Thanks — so the cobalt hydride CoH₃ has an ML-estimated elastic stiffness constant C33 of 107 GPa, right?